Surrogate-model predictions

Compound	Functional	W$_{sep}$ [J/m^2]
Fd-3m YRh2(111) on P63/mmc Ti2GaN(0001)	estimated r2SCAN+rVV10	3.8
film of cubic magnesium sulfide (100) on tetragonal copper zinc germanium sulfide (001)	estimated r2SCAN+rVV10	0.82